# A fitted model's guesses for materials that may not exist (not calculations)

Within ML-r2SCAN+D3, amorphous As31Ge8Se27Te34 (remark: a learned potential made the glass) is found to have an energy of formation (E_form) of 0.03 eV per atom.

Within ML-r2SCAN+rVV10, a (111) slab of gadolinium iridium boride GdIr3B (Pm-3m) is found to have a surface formation energy of 2.47 J/m^2.

Within ML-r²SCAN, the (111) surface of Ca2Sc3Ge2Rh (Amm2) is found to have an Ead of O using r²SCAN of -3.19 eV.

CsFe(CO3)2 (R-3) was studied in ML-r2SCAN+U (remark: without LO-TO splitting), where its top zone-centre optical mode equals 1479 1/cm.

Sc24Ni12GeSb (Im-3) was studied in ML-r²SCAN, where its enthalpy of formation equals -0.44 eV per atom.

An O substitutional on As (O_As) in iridium arsenide IrAs3 (Im-3) was studied in ML-r2SCAN with HSE06 band edges (remark: further charges may be stable), where its trap level Et − Ev (0/-1) equals 0.02 eV.

Within ML-r²SCAN, intermetallic Y4Sn4HgAu (Pmmn) is found to have a bare plasma frequency ωpl of 2.99 eV.

Within ML-HSE06 with spin–orbit coupling, the junction between In0.125Ga0.875As0.125P0.875 and GaAsP (P fraction 0.4375), pseudomorphic on Al0.25Ga0.75As(001) (remark: this method failed a lab check) is found to have a valence band offset ΔEv (positive if lower in GaAs0.5625P0.4375) of -0.16 eV.

A Fe substitutional on Na (Fe_Na) in NaPbB5O9 (P21/c) was studied in ML-HSE (remark: further charges may be stable), where its trap level Et − Ev (+1/0) equals 4.40 eV.

Within ML-r2SCAN with HSE06's shift, amorphous Ge–Te–S (28 at.% Ge, 33 at.% Te and 39 at.% S) (remark: a learned potential made the glass; this method failed a lab check) is found to have an estimated optical band gap (Tauc) of 1.00 eV.

The hafnium–carbon anti-site defect pair in Hf4CN3 (P4/mmm) (charge: 0) was studied in ML-r²SCAN, where its E_f (close antisite pair) equals 10.58 eV.

Within ML-HSE, a vacancy on the O sublattice (V_O) in rubidium indium oxide RbInO2 (Pna21) (remark: further charges may be stable) is found to have a trap level Et − Ev (0/-1) of 3.59 eV.